ML estimates for real and hypothetical materials (not first-principles results).

Compound & Symmetry & Method & Result \\
\hline
Ba$_2$KLiSi$_4$Te & P$\bar{4}$2m, #111 & ML-r²SCAN & electronic permittivity by r2SCAN 7.2 \\
Mn$_3$O$_9$W$_2$ & C2, #5 & ML-r²SCANh & electronic permittivity 4.4 \\
C$_6$Fe$_3$Hf$_2$O$_{27}$W$_4$ & Cmcm, #63 & ML-HSE06, on the structure from r²SCAN+U & electronic permittivity in HSE06 3.6 \\
AsCo$_2$O$_8$Sb & P$\bar{3}$m1, #164 & ML-HSE & electronic permittivity 4.5 \\
InS$_6$Tm$_3$ & Pnnm, #58 & ML-r²SCAN & electronic permittivity by r2SCAN 7.4 \\
Ga3AsS3 & R3m & ML-r²SCAN and PBEsol+U & electronic permittivity 7.5 \\
C$_2$MgO$_6$Pb & R$\bar{3}$, #148 & ML-r²SCAN & electronic permittivity by r2SCAN 3.3 \\
Cs$_3$Sb$_2$Tl & C2/m, #12 & ML-r²SCAN & electronic permittivity by r2SCAN 6.6 \\
InKMg$_5$O$_7$ & P2/m, #10 & ML-HSE & electronic permittivity 3.1 \\
BrCCaNS & P2$_1$/m, #11 & ML-r²SCAN & electronic permittivity by r2SCAN 3.4 \\
CdCuLaS$_3$ & Cm, #8 & ML-r²SCAN & electronic permittivity by r2SCAN 7.0 \\
IrPTe & Pbca, #61 & ML-r²SCAN and r²SCAN+rVV10 & electronic permittivity 17 \\
Ag$_2$BInS$_4$ & I$\bar{4}$, #82 & ML-r²SCANh & electronic permittivity 6.3 \\
CuB5S8 & F-43m & ML-HSE06, on the structure from r²SCAN+rVV10 & electronic permittivity in HSE06 7.1 \\
Ba$_3$FeO$_9$Ta$_2$ & C2/m, #12 & ML-HSE & electronic permittivity 4.4 \\
CaK$_6$Mg$_4$O$_{20}$Pt$_6$ & P$\bar{1}$, #2 & ML-r²SCAN & electronic permittivity by r2SCAN 4.4 \\
K3ScCr2Se6 & C2/m & ML-HSEsol & electronic permittivity 6.5 \\
CaFe$_2$O$_8$P$_2$ & P2$_1$/c, #14 & ML-HSE & electronic permittivity 2.9 \\
BaInO$_5$Ta & C2/c, #15 & ML-r²SCAN & electronic permittivity 4.1 \\
CuMoO$_3$ & C2/m, #12 & ML-HSE & electronic permittivity 7.1 \\
B$_{31}$N$_{32}$P & Imm2, #44 & ML-r²SCAN & electronic permittivity by r2SCAN 4.2 \\
MgB2O4 & C222 & ML-HSE & electronic permittivity 2.8 \\
Sc3AuGeS7 & P63 & ML-r²SCAN & electronic permittivity 8.0 \\
BNbO$_{10}$Sb$_4$ & P1, #1 & ML-r²SCAN & electronic permittivity by r2SCAN 4.6 \\